Output of a DFT surrogate for materials that may not exist

With ML-r2SCAN+U, we obtain for GdCr2PaO8 (I-4m2) a mh of 3.6 m_e.

With an ML model of a dielectric-dependent hybrid + spin-orbit coupling, we obtain for SrZr0.25Hf0.75O3/SrHfO3, pseudomorphic on SrTiO3(001) (remark: this method failed a lab check) a valence band offset of SrZr0.25Hf0.75O3 with respect to SrHfO3 of 0.02 eV.

Calculations on the (331) surface of CuCr2Se4 (Fd-3m) with ML-DFT (PBEsol) yield a workfunction of 5.31 eV.

Calculations on the WSe2 monolayer/RuO2 (110) interface with ML-r2SCAN+rVV10 yield a rigid work of separation of 0.42 J m-2.

With ML-RPBE, we obtain for a (010) slab of SnB4O7 (P2/c) a RPBE-calculated adsorption energy E_ads for OH of 1.42 eV.

Calculations on Ca3SF3 (R-3) with ML-HSE06 hybrid DFT yield an optical dielectric constant of 3.68.

With ML-r2SCAN+rVV10, we obtain for Ba5Nb4O15 (0001) (P-3m1)/CdO (100) (Fm-3m) (remark: this method failed a lab check) a separation work of 0.73 J m-2.

Calculations on a dilute Sr impurity in Al (P63/mmc) with ML-r2SCAN meta-GGA yield an impurity solution energy relative to its pure element of 1.43 eV.